{"compound": "Fe₁₆Pt₁₅Ru", "space_group": "Pnma, #62", "method": "ML-r²SCAN", "shear modulus [GPa]": 73}
{"compound": "AlₓGa₁₋ₓN (x = 0.75)/InₓAl₁₋ₓN (x = 0.0625) heterojunction, (0001) orientation, at the in-plane lattice constant of AlN", "method": "ML-HSE06+SOC", "remark": "this method failed a lab check", "ΔEv (first layer relative to the second layer) [eV]": 0.00}